crystal & symmetry & functional & photovoltaic efficiency limit of a 0.5 μm film from direct optical transitions [%] \\
\hline
Mn₃Ga₂Re₃O₁₄ & C2/m, No. 12 & ML-r2SCAN+U shifted to the HSE06 gap & 24.6 \\
B₁₄H₁₆N₂O₂ & P2₁, No. 4 & ML-r2SCAN+rVV10 shifted to the HSE06 gap & 0.0 \\